Surrogate-model predictions

crystal & symmetry & case & theory & remark & result \\
\hline
HfO$_{2}$ (hafnium oxide) & Pca2$_{1}$ & Zr substitutional on Hf adjacent to interstitial vanadium & surrogate HSE06 & shallow levels aren't counted & (+/2+) charge transition level above the VBM 3.26 eV \\
corundum (alumina) & - & ($\mathrm{Ga_{Al}}$ + $\mathrm{C_{i}}$) complex & ML-estimated HSE06 & - & pairing energy (E$_{F}$ = E$_{v}$ + E$_{g}$/2, energy cost of separating the pair) 0.22 eV \\